Estimated by a model fitted to DFT

SiGe, ordered as zinc blende (the real alloy is random), 1NN complex of substitutional Sn on the Si site with the Be_i defect by surrogate HSE06 → association energy for Sn_Si(0) + Be_i(+2) → Sn_Si–Be_i(+2) 0.09 eV
MoS2 (P63/mmc), Sb migration by the interstitial mechanism, bulk 2H, charge +3 by ML-estimated r2SCAN → rate-limiting migration barrier 1.47 eV
wurtzite AlN, complex of substitutional strontium on the aluminum sublattice and the aluminum vacancy by ML-predicted HSE06 → association energy for Sr_Al(0) + v_Al(0) → Sr_Al–v_Al(0) 2.05 eV
Ge, -4 state of vacancy-assisted Mg on Ge sites (with V_Ge), diamond-cubic by estimated r2SCAN → rate-limiting migration barrier 1.44 eV
4H-SiC, F substituting for C next to Ga on the C site by ML-predicted HSE06 → binding energy for F_C(+1) + Ga_C(-1) → F_C–Ga_C(0) 1.6 eV
β-Ga2O3, Cl on O's site next to interstitial Co by ML-HSE06 → neutral binding energy -0.52 eV
α-Al2O3, complex of Lu in place of one Al atom and Mg on the Al site by surrogate HSE06 → charge-neutral pair binding energy 0.38 eV
bixbyite In2O3, one Fe atom in an interstitial position next to substitutional W on the In site by ML-predicted HSE06 → binding energy for E_F pinned at the conduction band's bottom 0.28 eV
α-GaN, vanadium at an interstitial site paired with lithium at an interstitial site by ML-predicted DFT-HSE06 (remark: shallow levels aren't counted) → transition level above valence band (+2/+1) 2.41 eV
HfZrO4 (Pc), Al on Hf's site next to a vacancy of Zr, an ordered alloy by ML-estimated HSE06 → binding energy for Al_Hf(-1) + v_Zr(-4) → Al_Hf–v_Zr(-5) -0.04 eV
cubic Sc2O3 (Ia-3), complex of a La_Sc substitution and silicon on the scandium site by ML-estimated HSE06 (remark: shallow levels aren't counted) → +2/+1 charge-state transition energy above the VBM 0.46 eV
wurtzite ZnO, Cl occupying one O site in the first coordination shell of substitutional As on the Zn site by ML-predicted HSE06 → binding energy of the complex formed via As_Zn(+3) + Cl_O(+1) → As_Zn–Cl_O(+4) -1.78 eV
polar orthorhombic HfO2, P on Hf's site next to a vacancy of Hf by ML-HSE06 (remark: shallow levels aren't counted) → location of ε(0/-1) above the valence band edge 1.68 eV
beta-Si3N4, Cr_i-Mn_i pair by estimated HSE06 (remark: shallow levels aren't counted) → transition level below conduction band (-1/-2) 0.12 eV
alpha-quartz SiO2 (P3221), nearest-neighbor pair of Te replacing an O atom and a Sn_Si substitution by ML-estimated HSE06 → pair binding energy (Sn_Si(0) + Te_O(0) → Sn_Si–Te_O(0)) 0.67 eV
cubic BN, interstitial Co atom carrying total charge +1 by surrogate r2SCAN → activation energy for migration 1.33 eV